Estimates, from a fitted model

ML-estimated thermal conductivity [W/(m K)]:
K4As2SO10: 1.29
Sm8Pd18Sb11 (P-6m2): 9.9
Na2CrO2F4: 1.59
NaGaSe2: 1.62
Tb3CoInS7: 1.19
LiTlS (Pnma): 1.01
SnF: 22.0
CoH18N18O6: 1.71
CsNdW2S8: 1.08
ScPdP: 5.4
Li0.83Na0.17InSe2 (Pna2_1): 2.62
K3PtBr5: 0.68
NaPr2IO6: 1.16
Ba4O13Se3: 2.06
Ba3Sn0.4Bi2.6Se8: 0.462
TeAs2: 1.76